Machine-learning estimates, not calculations

At the ML-estimated r²SCAN+rVV10 level, Li3P(10-10) (P63/mmc) covered by Zr5Al3C(0001) (P63/mcm) (remark: this method failed a lab check: work of separation) shows a work of separation of 1.78 J/m². According to ML-estimated r²SCAN+rVV10, TmMg(110) (Pm-3m) covered by Bi(0001) (R-3m) has a work of separation of 1.48 J/m². At the ML-estimated r²SCAN+rVV10 level, Sr2Nb2O7(010) (Cmc21) covered by Co2MnGe(110) (Fm-3m) (remark: this method failed a lab check: work of separation) shows a work of separation of 1.26 J/m². According to ML-estimated r²SCAN+rVV10, Fm-3m SrSe(100) on Fm-3m KCl(100) has a work of separation of 0.62 J/m². At the ML-estimated r²SCAN+rVV10 level, the Pb(111)/Ta-terminated tungsten carbide-type TaN(10−12) interface (remark: this method has passed no lab check, and failed one on pairs that react) shows a work of separation of 2.49 J/m². According to ML-estimated r²SCAN+rVV10, Cmcm HfTe5(010) on P63/mmc InSe(0001) (remark: this method failed a lab check: work of separation) has a work of separation of 0.2 J/m². At the ML-estimated r²SCAN+rVV10 level, NaF(100) (Fm-3m) covered by Rh(110) (Fm-3m) (remark: this method failed a lab check: work of separation) shows a work of separation of 0.47 J/m². According to ML-estimated r²SCAN+rVV10, In4Se3(010) (Pnnm) covered by SrHBr(001) (P4/nmm) has a work of separation of 0.22 J/m². At the ML-estimated r²SCAN+rVV10 level, Fm-3m TiC(100) on P3221 CaIr2P2(10-10) (remark: this method failed a lab check: work of separation) shows a work of separation of 1.71 J/m². According to ML-estimated r²SCAN+rVV10, RuTe2(110) (Pa-3) covered by PtGe2(101) (Pnnm) (remark: this method failed a lab check: work of separation) has a work of separation of 1.43 J/m². At the ML-estimated r²SCAN+rVV10 level, CuGaSe2(110) (I-42d) covered by V3B2(201) (P4/mbm) (remark: this method failed a lab check: work of separation) shows a work of separation of 2.13 J/m². At the ML-estimated r²SCAN+rVV10 level, Hf2N2S(0001) (P-3m1) covered by TaTe2(20-1) (C2/m) (remark: this method failed a lab check: work of separation) shows a work of separation of 0.62 J/m². According to ML-estimated r²SCAN+rVV10, BaH2(100) (Pnma) covered by CoAl2O4(100) (Fd-3m) has a work of separation of 2.11 J/m². According to ML-estimated r²SCAN+rVV10, MoB2(10-11) (R-3m) covered by Pt(111) (Fm-3m) has a work of separation of 4.68 J/m². At the ML-estimated r²SCAN+rVV10 level, NbP(001) (I41md) covered by HfN(100) (Fm-3m) shows a work of separation of 5.25 J/m². At the ML-estimated r²SCAN+rVV10 level, AgMg(110) on GeO2(0001) (quartz structure) (remark: this method failed a lab check: a work of adhesion's change between two substrates) shows a work of separation of 0.58 J/m². At the ML-estimated r²SCAN+rVV10 level, Fm-3m Pt(110) on Pm-3n Nb3Ge(100) shows a work of separation of 6.02 J/m². According to ML-estimated r²SCAN+rVV10, Cu3Sn(001) (Pmmn) covered by Au(100) (Fm-3m) has a work of separation of 2.15 J/m². At the ML-estimated r²SCAN+rVV10 level, TlBiS2(0001) (R-3m) covered by NbAs2(20-1) (C2/m) (remark: this method failed a lab check: work of separation) shows a work of separation of 0.54 J/m². At the ML-estimated r²SCAN+rVV10 level, Ta2GaC(0001) (P63/mmc) covered by Sn(110) (I41/amd) shows a work of separation of 3.23 J/m². At the ML-estimated r²SCAN+rVV10 level, P63/mmc Co(0001) on Fm-3m SrS(100) (remark: this method failed a lab check: work of separation) shows a work of separation of 0.93 J/m². According to ML-estimated r²SCAN+rVV10, CuGaSe2(101) (I-42d) covered by Pt(110) (Fm-3m) (remark: this method failed a lab check: work of separation) has a work of separation of 2.05 J/m². At the ML-estimated r²SCAN+rVV10 level, SrPd2(111) (Fd-3m) covered by VIr3(111) (Pm-3m) shows a work of separation of 2.92 J/m². According to ML-estimated r²SCAN+rVV10, ZnGeAs2(100) (I-42d) covered by RbBr(100) (Fm-3m) has a work of separation of 0.16 J/m².